About these data: all values are estimated by a machine-learned model of the named method and are neither calculated nor measured. Some random noise has been added.

The ML-predicted r2SCAN+rVV10 functional places the relaxed work of separation for a layer of Pd(111) on a substrate of monoclinic tungsten trioxide-type WO3(010) with 3.6 Al atoms per square nanometre sandwiched between them (remark: this method failed a lab check: a work of adhesion's change between two substrates) at 1.27 J/m2.
The interface segregation energy (referenced to the dopant inside the semiconductor, negative if the best interface site attracts it) that ML-predicted r2SCAN assigns to a substitutional Sb atom at the Si(110) face beneath a layer of V (remark: an idealized interface) is -1.1 eV.
We report the ML-predicted r2SCAN separation energy per unit area (after relaxation, impurity kept on the side that minimizes the energy) for the Ag(001)/Si-ended A15-type V3Si(111) boundary decorated with an amount of B equivalent to 0.86 ML (remark: not checked against measurements) as about 1.7 J/m².
Our ML-predicted HSE06 estimate of the binding energy (neutral pair relative to its separate neutral parts, positive if bound) for a complex of interstitial Li and interstitial Nb at nearest-neighbour separation in zinc-blende CdTe is 0.67 eV.
The ML-predicted HSE06 functional places the pair binding energy (neutral charge states, negative if unbound) for one Ni atom in place of a host Ge atom and the B_Si substitutional defect side by side in SiGe, ordered as zinc blende (the real alloy is random) at 0.04 eV.
This section concerns TiN(001) on MnP-type PtSi(011) with 0.19 ML of O where the two meet (remark: not checked against measurements), whose interfacial work of separation (both surfaces relaxed, impurity retained by the one that binds it more strongly) in ML-predicted r2SCAN is 1.3 J/m2.
The short answer is that the ML-predicted HSE06 binding energy (cost of moving the two defects far apart, all species neutral) for the nearest-neighbour pair of a single Pt atom replacing Ge and an extra Mn atom between lattice sites in SiGe, ordered as zinc blende (the real alloy is random) is 1.8 eV.
The association energy (energy released on pairing, with all species neutral) that ML-predicted HSE06 assigns to the Hf interstitial paired with one Fe atom in an interstitial position at nearest-neighbour distance in quartz-type GeO2 is 0.3 eV.
Based on ML-predicted r2SCAN, the relaxed work of separation (cost per unit area of detaching the film, with the impurity on the more favourable face) for the Sn(100)/MnP-type PtSi(210) interface after the addition of Al impurities at 8.3e14 cm⁻² (remark: not checked against measurements) is estimated at 1.2 J/m².
This section concerns an interface between YSi (CrB type) and Ge(001) containing the Au interstitial (remark: an idealized interface), whose segregation energy per dopant atom in ML-predicted r2SCAN is -3.1 eV.
